Compound	Space group	System	Theory	Remark	Result
monoclinic W$_{5}$SbO$_{18}$(NO$_{2}$)	Cm	evaluated at temperature T = 300 K	ML-r2SCAN+U	-	lattice contribution to thermal conductivity in the isotopically pure limit 4.1 W m-1 K-1
FeBr$_{2}$ in bilayer form	-	-	ML-r2SCAN+rVV10	this method failed a lab check	ideal work of separation 0.214 J/m2
AlGaAs$_{2}$(110) with a Ca overlayer	-	-	ML-DFT (r2SCAN)	-	interfacial energy σ -2.70 J/m2
tetragonal La$_{4}$Rh	I4/mmm	-	ML-r2SCAN+rVV10	-	formation energy per atom -0.31 eV per atom